Estimates, from a fitted model

Columns: ML-estimated Debye temperature θ_D [K]; ML-estimated highest phonon frequency [cm^-1]; ML-estimated incompressibility [GPa]
RhV8: 425, 310, 185
Ag2RhSe3: 176, 223, 75
MnPdSi (Pnma): 348, 359, 120
Ir2MnSb: 249, 219, 208
LaCrMo2O8: 402, 868, 92
NbGaPt2: 182, 197, 202
C2RhYb: 302, 1203, 147
La3Ni4Sn13: 239, 207, 78
Ti0.2Xe0.8: 88.4, 194, 7.9
Mg2O7Os2: 540, 745, 179
As3CrLa: 276, 275, 96
Pt3Si2Y (P6_3/m): 292, 394, 181
Mg2Na5O6 (P-31m): 512, 683, 65
AsFeLi0.072Na0.828: 278, 312, 52
Ba3Br4I3Li: 151, 198, 23.0
Ni2RbTe2: 154, 228, 31.4
Pd0.6Au0.4: 228, 191, 183
CuS3Sr2: 300, 329, 59
Bi2Na2OTi2: 177, 493, 47.7
CaCu2Sb2: 234, 198, 66
EuPdAl3: 304, 311, 77
Ba5Zn6GeSb6As2: 225, 218, 45.0
F2OP2Sr2Ti2: 353, 542, 81
PdAs1.75Pb0.25: 263, 261, 111